compound, space group, method, result
NbAgGeP2O10, P4mm, ML-HSE06 hybrid DFT, high-frequency dielectric constant 3.12
AlLiMgO₃, "C2/m, No. 12", ML-r2SCAN meta-GGA, high-frequency dielectric constant 3.00
BaClGaO₂, "C2/m, No. 12", ML-r2SCAN meta-GGA, high-frequency dielectric constant ε∞ (r2SCAN) 3.07
C₄H₄SrN₄O₆, "Pmna, No. 53", ML-r²SCAN+rVV10 and HSE06, high-frequency dielectric constant 2.65
Tm4MgZnIr2O12, P21/c, ML-HSE06 hybrid DFT, high-frequency dielectric constant 5.21
KBiS2, C2/m, ML-HSE06 hybrid DFT, high-frequency dielectric constant 6.74
BaCa3In8O12, Cmme, ML-r2SCAN meta-GGA, high-frequency dielectric constant 4.98
boron carbide, "Cm, No. 8", "ML-HSE06, on the structure from r²SCAN", HSE06 electronic dielectric constant 6.35
NiGaF5, Pnna, ML-HSE06 hybrid DFT, high-frequency dielectric constant 2.24
NiPbTi, "F4̄3m, No. 216", ML-r2SCAN meta-GGA, high-frequency dielectric constant 24.9
S₃Sn₂Te, "C2/m, No. 12", ML-r²SCAN+rVV10 and PBEsol+U, high-frequency dielectric constant 9.4
Bi₃Fe₅O₄Se₈, "C2, No. 5", ML-r2SCAN meta-GGA, high-frequency dielectric constant 11.6
N₂S₃Y₄, "Pnnm, No. 58", ML-r2SCAN meta-GGA, high-frequency dielectric constant ε∞ (r2SCAN) 5.98
GeOsS, "Pmn2₁, No. 31", ML-r2SCAN meta-GGA, high-frequency dielectric constant ε∞ (r2SCAN) 16.7
Al2TeO6, Pbcn, ML-HSE06 hybrid DFT, high-frequency dielectric constant 3.48
O₅Sc₂Sr₂, "Ima2, No. 46", ML-r2SCAN meta-GGA, high-frequency dielectric constant 3.77